Surrogate-model predictions

Within ML-HSE06, Ga on Si's site next to Ru on C's site in 4H-SiC (space group P63mc) is found to have a binding energy for Fermi energy at mid-gap (energy cost of separating the pair) of 1.63 eV.
Within ML-HSE06, interstitial Be next to interstitial C in α-quartz SiO2 (space group P3221) (remark: shallow levels aren't counted) is found to have a transition level ε(2+/+) measured from the VBM of 2.3 eV.
Lu on Hf's site next to interstitial Na in monoclinic HfO2 (space group P21/c) was studied in surrogate HSE06, where its binding energy for Fermi level at the host's own trapped hole's level (energy cost of separating the pair) equals 0 eV.
A germanium atom occupying a zirconium lattice site next to a boron atom occupying a zirconium lattice site (Ge(Zr)–B(Zr)) in monoclinic ordered Hf0.5Zr0.5O2 (space group #7) (chemically ordered alloy) was studied in ML-HSE06, where its binding energy for B(Zr)²⁻ + Ge(Zr)²⁻ ⇌ (B(Zr)–Ge(Zr))⁴⁻ (energy cost of separating the pair) equals 0.14 eV.